Learned estimates of DFT results (not first-principles results)

We ran ML-r²SCAN and r²SCAN+rVV10 on Sc2GeSe4 [C2/m] and found that its low-frequency dielectric constant is 52.